According to ML-HSE06, triclinic Sn4Mn2TiLi2O13 in P-1 has a static relative permittivity of 15.4. At the ML-r2SCAN level, tetragonal V35Ga7Re3SiSn28 in P4/mmm shows a plasma frequency ωp of 1.80 eV. At the ML-r2SCAN level, amorphous Si70Sr19La11 oxide (remark: a learned potential made the glass) shows a formation energy per atom (ΔEf) of -3.10 eV per atom. According to ML-r2SCAN, a neutral O vacancy defect (v_{O}) in monoclinic NbScCd2O6 in P21/c (O-rich limit) has an energy of formation of 4.86 eV.